Neural-network predictions for possibly hypothetical materials.

| compound | symmetry | system | theory | remark | result |
|---|---|---|---|---|---|
| ScAu2Ag2In3 | Amm2 | - | ML-r²SCAN | - | estimated energy gap 0.0 eV |
| Ga0.75In0.25As/Ge heterojunction, (001) orientation, at the in-plane lattice constant of GaAs0.9375P0.0625 | - | - | ML-HSE06+SOC | this method failed a lab check | VBO (In0.25Ga0.75As − Ge) -0.4 eV |
| amorphous Hf50Si29Zr21 oxide | - | - | ML-r2SCAN with HSE06's shift | a learned potential made the glass; this method failed a lab check | estimated optical band gap Eg from the Tauc plot 5.5 eV |
| non-crystalline Se0.35Ge0.32Bi0.28S0.05 | - | - | ML-r2SCAN with HSE06's shift | a learned potential made the glass; this method failed a lab check | estimated optical band gap Eg from the Tauc plot 0.7 eV |
| C12H12N8NiO | P-1, #2 | - | ML-r2SCAN+rVV10 | - | estimated energy gap 2.5 eV |
| Mo2B on ZnSe(001) | - | - | ML-r2SCAN with HSE06 band edges | this method failed a lab check | n-type SBH 1.4 eV |
| CdTe0.125S0.875/Cd0.6875Zn0.3125S heterojunction, (001) orientation, at the in-plane lattice constant of Zn0.5Cd0.5Se | - | - | ML-HSE06+SOC | this method failed a lab check | VBO (CdS0.875Te0.125 − Zn0.3125Cd0.6875S) 0.4 eV |
| CaGdMg2 | P4/mmm | (113) surface | ML-GGA-PBEsol | - | work function φ 3.2 eV |
| hexagonal Cr2AlC(10-10)/hexagonal VP(10-10) interface | - | - | ML-r2SCAN+rVV10 | this method failed a lab check | interfacial work of separation 2.0 J m-2 |
| monolayer SnSe2 on ZrSiSe | - | - | ML-r2SCAN+rVV10 with HSE06 band edges | this method failed a lab check | n-type SBH 0.2 eV |
| non-crystalline P0.45Co0.33Hf0.22 | - | - | ML-r²SCAN | a learned potential made the glass | ρ 8.6 g/cm3 |
| Pd2CoAg2S6 | C2/m, #12 | - | ML-r²SCAN | - | G 18 GPa |
| LiGdC2N4 | P2_1/m, #11 | molybdenum dopant on a carbon site (MoC), Δμ at the growth limit of lowest defect ΔHf | ML-r2SCAN with HSE06 band edges | further charges may be stable | E_form (EF at midgap) 3.8 eV |
| Na3VO4 | I-42m | (112) surface | ML-r²SCAN | - | E_surf 0.6 J m-2 |
| PtTi2Ca2O8 | C2/m, #12 | - | ML-r²SCAN | - | effective mass of a hole (m*h) 3.1 m_e |
| MgRbBN2 | I-4m2, #119 | - | ML-GW (G₀W₀@r2SCAN) | - | estimated energy gap 4.8 eV |
| P63/mmc NbSe2(0001) on P-31m CaSb2O6(10-12) | - | - | ML-r2SCAN+rVV10 with HSE06 band edges | this method failed a lab check | n-type SBH 2.1 eV |
| P-6m2 GaSe(0001) on I4/mmm K2HgO2(110) | - | - | ML-r2SCAN+rVV10 with HSE06 band edges | - | VBO (GaSe − K2HgO2) 0.0 eV |
| Ba4Sn3As12O2 | Pn-3 | - | ML-HSE | - | estimated energy gap 1.2 eV |
| As2MgTiO6 | R3, #146 | - | ML-r2SCANh | without LO-TO splitting | highest-frequency Γ mode without LO–TO splitting 827 cm^-1 |
| Si4Pt3PbO16 | P-1, #2 | - | ML-r2SCAN+U | - | compression modulus 114 GPa |
| Li2B10H10 | P6422 | - | ML-HSE | - | high-frequency dielectric constant ε∞ 2.8 |
| Sn8In4Mg4YLa3 | R3, #146 | - | ML-r²SCAN | - | plasma frequency ωp 2.4 eV |
| amorphous Ti79Nb21 oxide | - | - | ML-r2SCAN+rVV10 | a learned potential made the glass | formation energy per atom -3.2 eV atom⁻¹ |
| MgLiAs | P6_3/mmc, #194 | - | ML-r2SCAN+rVV10 | - | estimated energy gap 1.6 eV |
| CuZr/amorphous Al2O3 | - | - | ML-r²SCAN | a learned potential made the glass; this method failed a lab check | effective work function (EWF) 3.7 eV |
| Sn2AuRh | P-3m1, #164 | (0001) facet | ML-r²SCAN | - | work function φ 4.4 eV |
| ML SnSe/graphite interface | - | - | ML-r2SCAN+rVV10 with HSE06 band edges | this method failed a lab check | n-type SBH 1.3 eV |
| ML ZrSe2/PdTe2 interface | - | - | ML-r2SCAN+rVV10 with HSE06 band edges | this method failed a lab check | n-type SBH 0.3 eV |
| PdYSb | F-43m, #216 | - | ML-r²SCAN | - | high-frequency dielectric constant ε∞ 16 |
| ML arsenene/HfN(100) interface | - | - | ML-r2SCAN+rVV10 with HSE06 band edges | this method failed a lab check | n-type SBH 0.4 eV |
| face-centered cubic Ag(100)/orthorhombic BaZnF4(010) interface, lattice match 2 | - | - | ML-r2SCAN+rVV10 | this method failed a lab check | interfacial work of separation 0.4 J m-2 |